Estimates, from a fitted model

ML-estimated Debye temperature [kelvins]:
Dy₂RhSi₂: 351
AlIn2Ni: 291
LuPt: 207
PdSi₅Ta: 481
SrGePt₃: 213
Y(B₂Fe)₄: 760
GeSi₃P₂: 456
CaRu₄As₁₂: 358
PtSb₁.₃₆Pb₀.₆₄: 212
NiYIn: 262
Yb₃Cu [No. 62]: 137
Pr(Sb₃Rh)₄: 255
NaGeP: 353
Na₂Mn₂Sb₂S: 210
Hf₀.₄₈Ta₀.₅₂: 155
LaCa₀.₆₃Ba₀.₃₇CoO₄: 414
Co1.42Fe0.58CrGa: 396
La₃HfCl₅: 209
manganese diantimonide (MnSb₂): 246
ZrRu₀.₆₇Ir₀.₃₃Al: 335
Ni₀.₅₅Pt₀.₄₅: 324
NbTaSiVZr [No. 229]: 335
GdIr₄B₄: 316
W₂Mo₃.₅₃Al₀.₄₇: 401
TiRh₂Si₂: 439
Fe₁.₀₄Te₀.₁₃S₀.₈₇: 288
LiZn₁₃: 352
Zr₃Cu: 272
MnIr7: 398
Ba₀.₉₂Ni₄Sb₄.₅Sn₇.₅: 263
MgBi [No. 194]: 156
Sb2AuZr [P63/mmc]: 217